formula; symmetry; system; theory; remark; result
amorphous B53Mg41Al6 oxide; -; -; ML-r2SCAN with HSE06's shift; "a learned potential made the glass; this method failed a lab check"; estimated E_Tauc 6.47 eV
O2S2SnSr2; C2/m; -; ML-r2SCAN, quasi-harmonic to first order; -; r²SCAN orientation-averaged coefficient of linear thermal expansion at 300 K 13.1 ×10⁻⁶ K⁻¹
Ca4SSe3; R-3; -; ML-r²SCAN; -; formation energy per atom -2.34 eV per atom
LaOs2 on 3C-SiC(110); -; -; ML-r2SCAN with HSE06 band edges; this method failed a lab check; n-type Schottky barrier height 0.49 eV
C18H16N6; P21/c; Sn on the H site (Sn_H); ML-r2SCAN with HSE06 band edges; further charges may be stable; (+/0) CTL above the VBM 1.40 eV
H2SiTh; P3m1; -; ML-r²SCAN; -; formation energy per atom -0.50 eV per atom
Mg2GeSe4; Pnma; Co on Mg's site; ML-HSE06; further charges may be stable; (+/0) CTL above the VBM 0.28 eV
BaFHO; Pmn21; -; ML-r²SCAN; -; effective mass of electrons 0.52 m₀